# ML estimates for real and hypothetical materials (not calculations)

## YZr$_{4}$S$_{8}$ in R$\bar{3}$m
ML-r²SCAN results
optical dielectric constant (imaginary part, 633 nm): 0.8

## Cu$_{5}$InZn$_{6}$ in Cmmm
ML-r²SCAN results
optical dielectric constant (imaginary part, 633 nm): 21.4

## Sc2Au3AgSn4 in P-3
ML-r²SCAN results
optical dielectric constant (imaginary part, 633 nm): 28.5

## Ga$_{6}$Ru in P4/mmm
ML-r²SCAN results
optical dielectric constant (imaginary part, 633 nm): 31.2